Estimates from a network trained on simulations (not simulated directly):

Formula	Theory	Remark	Result
junction between SrZrxSn1−xO3 (x = 0.75) and KTaxNb1−xO3 (x = 0.5) on LaYO3(001)	an ML model of a dielectric-dependent hybrid + spin-orbit coupling	this method failed a lab check	barrier height for electrons going from SrZr0.75Sn0.25O3 to KTa0.5Nb0.5O3 -2.5 eV
La0.5Y0.5ScO3/K0.5Na0.5TaO3 on LaAl0.75Sc0.25O3(001)	an ML model of a dielectric-dependent hybrid + spin-orbit coupling	this method failed a lab check	barrier height for electrons going from La0.5Y0.5ScO3 to K0.5Na0.5TaO3 -2.5 eV
junction between PbSnxTi1−xO3 (x = 0.75) and CaHfO3 on BiScO3(001)	an ML model of a dielectric-dependent hybrid + spin-orbit coupling	this method failed a lab check	barrier height for electrons going from PbSn0.75Ti0.25O3 to CaHfO3 2.4 eV
junction between KTaxSb1−xO3 (x = 0.5) and LaAlxLu1−xO3 (x = 0.75) on Sr0.5Ca0.5Zr0.75Ti0.25O3(001)	an ML model of a dielectric-dependent hybrid + spin-orbit coupling	this method failed a lab check	barrier height for electrons going from KTa0.5Sb0.5O3 to LaAl0.75Lu0.25O3 1.6 eV
junction between La0.5Bi0.5Sc0.25Lu0.75O3 and Ba0.5Ca0.5Zr0.25Hf0.75O3 on PrScO3(001)	an ML model of a dielectric-dependent hybrid + spin-orbit coupling	this method failed a lab check	barrier height for electrons going from La0.5Bi0.5Sc0.25Lu0.75O3 to Ba0.5Ca0.5Zr0.25Hf0.75O3 0.6 eV
junction between LaAlxSc1−xO3 (x = 0.25) and LaxY1−xScO3 (x = 0.5) on PbZrO3(001)	an ML model of a dielectric-dependent hybrid + spin-orbit coupling	this method failed a lab check	barrier height for electrons going from LaAl0.25Sc0.75O3 to La0.5Y0.5ScO3 -0.1 eV
junction between β-Al0.25In0.25Ga1.5O3 and β-(InxGa1−x)2O3 (x = 0.25) on β-AlGaO3(010)	an ML model of a dielectric-dependent hybrid + spin-orbit coupling	this method failed a lab check	barrier height for electrons going from β-Al0.25In0.25Ga1.5O3 to β-In0.5Ga1.5O3 -0.5 eV
junction between KTaO3 and AgNbO3 on Ba0.5Pb0.5Hf0.25Sn0.75O3(001)	an ML model of a dielectric-dependent hybrid + spin-orbit coupling	this method failed a lab check	barrier height for electrons going from KTaO3 to AgNbO3 -0.7 eV
KTa0.25Sb0.75O3/NaSbO3 on SrZr0.25Ti0.75O3(001)	an ML model of a dielectric-dependent hybrid + spin-orbit coupling	this method failed a lab check	barrier height for electrons going from KTa0.25Sb0.75O3 to NaSbO3 -0.4 eV
junction between AgSbO3 and BaHfxTi1−xO3 (x = 0.25) on La0.5Y0.5ScO3(001)	an ML model of a dielectric-dependent hybrid + spin-orbit coupling	this method failed a lab check	barrier height for electrons going from AgSbO3 to BaHf0.25Ti0.75O3 1.9 eV
junction between LaLuO3 and LaScO3 on SrHf0.75Ti0.25O3(001)	an ML model of a dielectric-dependent hybrid + spin-orbit coupling	this method failed a lab check	barrier height for electrons going from LaLuO3 to LaScO3 -0.8 eV
junction between β-In2O3 and β-(AlxGa1−x)2O3 (x = 0.125) on β-Al0.5Ga1.5O3(001)	an ML model of a dielectric-dependent hybrid + spin-orbit coupling	this method failed a lab check	barrier height for electrons going from β-In2O3 to β-Al0.25Ga1.75O3 1.4 eV